A fitted model's guesses (not calculations).

ML-r²SCAN gives crystalline SrMoN2 on amorphous Al2O3 with 4.5 O/nm² between them (remark: a learned potential made the glass; this method failed a lab check) a WF_eff of 4.38 eV.

ML-r²SCAN predicts that amorphous Zr<sub>0.68</sub>Ba<sub>0.17</sub>Si<sub>0.15</sub>O<sub>1.177</sub>N<sub>0.435</sub> (remark: a learned potential made the glass) has a zero-frequency dielectric constant of 20.3.